According to ML-r2SCAN+rVV10 with HSE06 band edges, Fm-3m SrCl2(111) on P-3m1 TiS2(0001) has a valence offset (film less substrate) of -1.8 eV. According to ML-r2SCAN+rVV10 with HSE06 band edges, cubic BaSnO₃(100) with a cubic Ge(110) overlayer, fit 2 has a valence offset (film less substrate) of 2.8 eV. According to ML-r2SCAN+rVV10 with HSE06 band edges, rhombohedral RbHoO₂(101̄4) with a rhombohedral ZnPdF₆(011̄2) overlayer, fit 2 (remark: 4f levels left out) has a valence offset (film less substrate) of -2.6 eV. At the ML-r2SCAN+rVV10 with HSE06 band edges level, orthorhombic Ca₂SnO₄(101) with an orthorhombic PdP₂O₆(010) overlayer shows a valence offset (film less substrate) of -1.2 eV. According to ML-r2SCAN+rVV10 with HSE06 band edges, tetragonal Ba₂OTe(001) with a trigonal SnSe₂(0001) overlayer has a valence offset (film less substrate) of -0.9 eV. According to ML-r2SCAN+rVV10 with HSE06 band edges, tetragonal MgF₂(110) with a tetragonal BaSrTi₂O₆(100) [perovskite (110)] overlayer has a valence offset (film less substrate) of 3.1 eV. According to ML-r2SCAN+rVV10 with HSE06 band edges, cubic ZnSe₂(100) with an ε-GaSe(0001) overlayer has a valence offset (film less substrate) of -0.1 eV. According to ML-r2SCAN+rVV10 with HSE06 band edges, P-1 In4Sn3O12(01-1) on F-43m InP(110) has a valence offset (film less substrate) of -2.3 eV. At the ML-r2SCAN+rVV10 with HSE06 band edges level, orthorhombic Ta₃N₅(001) with an orthorhombic CsS(011) overlayer shows a valence offset (film less substrate) of 0.0 eV. According to ML-r2SCAN+rVV10 with HSE06 band edges, hexagonal MoS₂(0001) with a tetragonal BaTe₃(101) overlayer has a valence offset (film less substrate) of 0.4 eV. At the ML-r2SCAN+rVV10 with HSE06 band edges level, rock-salt KI(100) with a rhombohedral RbYS₂(101̄4) overlayer, fit 2 shows a valence offset (film less substrate) of 0.7 eV. According to ML-r2SCAN+rVV10 with HSE06 band edges, trigonal Te(101̄0) with an orthorhombic RuP₂(101) overlayer has a valence offset (film less substrate) of -0.6 eV. At the ML-r2SCAN+rVV10 with HSE06 band edges level, cubic Rb₂Se(111) with a monoclinic ZnWO₄(110) overlayer shows a valence offset (film less substrate) of -3.8 eV. At the ML-r2SCAN+rVV10 with HSE06 band edges level, rhombohedral RbErS₂(101̄1) with a hexagonal BeO(101̄0) overlayer, fit 2 (remark: 4f levels left out) shows a valence offset (film less substrate) of -2.6 eV. According to ML-r2SCAN+rVV10 with HSE06 band edges, trigonal Er₂O₂Se(0001) with a cubic CuBr(111)B overlayer (remark: 4f levels left out) has a valence offset (film less substrate) of -0.4 eV. At the ML-r2SCAN+rVV10 with HSE06 band edges level, hexagonal MoSe₂(0001) with a cubic LaP(100) overlayer shows a valence offset (film less substrate) of 1.0 eV. According to ML-r2SCAN+rVV10 with HSE06 band edges, orthorhombic Zn₂SnO₄(001) [spinel (100)] with an orthorhombic Bi₂O₂S(110) overlayer has a valence offset (film less substrate) of 1.0 eV. At the ML-r2SCAN+rVV10 with HSE06 band edges level, I4/mmm Ba4As2O(001) on Pm-3m SrZrO3(110) shows a valence offset (film less substrate) of 3.2 eV. At the ML-r2SCAN+rVV10 with HSE06 band edges level, tetragonal LaOF(101) with a tetragonal Ba₃SiO₅(110) overlayer shows a valence offset (film less substrate) of 0.9 eV. At the ML-r2SCAN+rVV10 with HSE06 band edges level, tetragonal LaCuOSe(100) with a trigonal BaMg₂Bi₂(101̄1) overlayer shows a valence offset (film less substrate) of 1.4 eV. At the ML-r2SCAN+rVV10 with HSE06 band edges level, trigonal GaPO₄(0001) with a post-perovskite CaPtO₃(001) overlayer shows a valence offset (film less substrate) of 2.0 eV. At the ML-r2SCAN+rVV10 with HSE06 band edges level, Pmc21 InGaN2(110) [wurtzite (10-10)] on P-1 HfZrO4(110) [baddeleyite (110)], fit 4 shows a valence offset (film less substrate) of 1.5 eV. At the ML-r2SCAN+rVV10 with HSE06 band edges level, orthorhombic Ba₂ZnSb₂(010) with a cubic KCl(100) overlayer shows a valence offset (film less substrate) of -4.9 eV. According to ML-r2SCAN+rVV10 with HSE06 band edges, orthorhombic SrCaGe(001) with a cubic AgCl(100) overlayer has a valence offset (film less substrate) of -2.0 eV. According to ML-r2SCAN+rVV10 with HSE06 band edges, Fm-3m HgF2(110) on I4/mmm Bi2O2Se(103) has a valence offset (film less substrate) of -2.2 eV. At the ML-r2SCAN+rVV10 with HSE06 band edges level, cubic CsF(100) with an orthorhombic La₄O₄Se₃(100) overlayer, fit 2 shows a valence offset (film less substrate) of 3.4 eV. According to ML-r2SCAN+rVV10 with HSE06 band edges, monoclinic Lu₂SiO₅(111̄) with an InSe(0001) (P6₃/mmc) overlayer has a valence offset (film less substrate) of 1.7 eV. At the ML-r2SCAN+rVV10 with HSE06 band edges level, hexagonal BeO(112̄0) with a cubic Sc₄C₃(110) overlayer shows a valence offset (film less substrate) of 5.3 eV. According to ML-r2SCAN+rVV10 with HSE06 band edges, F-43m InP(110) on F-43m ZnTe(100) has a valence offset (film less substrate) of -0.4 eV. At the ML-r2SCAN+rVV10 with HSE06 band edges level, cubic KNiF₃(100) with an orthorhombic FeP₂(010) overlayer shows a valence offset (film less substrate) of 1.4 eV. At the ML-r2SCAN+rVV10 with HSE06 band edges level, rhombohedral B(112̄0) with a cubic Li₂S(110) overlayer, fit 2 shows a valence offset (film less substrate) of -2.9 eV. According to ML-r2SCAN+rVV10 with HSE06 band edges, I-43d Bi4Si3O12(110) on Fd-3m Ge(100), fit 4 has a valence offset (film less substrate) of -3.0 eV.